Estimates, from a fitted model

# ML-estimated band gap [eV]; ML-estimated formation energy [eV/atom]; ML-estimated atomic volume [Å³]; ML-estimated bulk modulus [GPa]
Ba$_2$Ta$_2$BeS$_2$O$_{14}$ | 4.52 -2.68 14.00 66
Mg$_2$Cr$_3$Mo$_3$O$_{17}$ | 2.22 -2.20 13.75 56
ScSmS$_3$ | 1.98 -2.29 21.4 80
BaAlO$_2$Br | 5.88 -3.15 20.5 52
Sr$_2$BiAuSe$_5$ | 1.20 -1.07 27.2 46
Li$_3$Nb$_9$Te$_4$O$_{32}$ | 3.37 -2.37 13.11 80
Mg$_2$Ir$_2$O$_7$ | 0.21 -1.63 10.54 190
Ag$_2$Cd$_3$Te$_4$ | 1.22 -0.35 30.7 37
Rb$_3$La$_3$Si$_3$Bi$_4$Se$_{18}$ | 1.40 -1.04 29.0 27
EuMgSe$_4$Ge (space group Ama2, orthorhombic) | 2.15 -1.26 26.5 38
Ag$_2$PdBr$_4$ (space group P4/mmm, tetragonal) | 1.60 -0.48 27.1 21
N$_{0.02}$S$_{0.98}$ | 2.71 0.03 26.3 10
CaZn$_2$N$_{1.96}$O$_{0.04}$ (space group P-3m1, trigonal) | 1.91 -0.63 12.39 130
CsTi$_2$GeH$_3$O$_8$ | 3.66 -2.24 12.56 55
CsBiO$_2$ (space group Fm-3m, cubic) | 2.87 -1.44 23.7 25
chromium trisulfide | 1.09 -0.63 17.48 49